Properties predicted by machine learning for possibly hypothetical materials (not simulated directly)

Calculations on Pt2SiGa (P-6m2) with ML-PBEsol yield a bulk modulus of 181 GPa.